Machine-learning estimates, not calculations

{"compound": "film of TaB(010) on InNbO4(010)", "method": "ML-estimated r²SCAN+rVV10", "remark": "this method failed a lab check: work of separation", "work of separation [J/m²]": 3.29}
{"compound": "film of Zr3Te(110) on Fe3O4(110)", "method": "ML-estimated r²SCAN+rVV10", "work of separation [J/m²]": 4.13}